Ge<sub>49</sub>As<sub>12</sub>Te<sub>39</sub> glass (at.%) / ML-r²SCAN (remark: a learned potential made the glass) / dielectric constant κ (static): 28.4